Surrogate-model predictions

1. monoclinic HfO2 (space group P21/c), Zr replacing a Hf atom beside Si at an O site: estimated HSE06 binding energy for Si_O(-1) + Zr_Hf(0) → Si_O–Zr_Hf(-1) 0.16 eV